# Properties predicted by machine learning for known or invented materials (not simulated directly)

monoclinic HgGaCl3 in P21
functional: ML-r2SCAN+rVV10
ΔEf with SOC: -1.05 eV/atom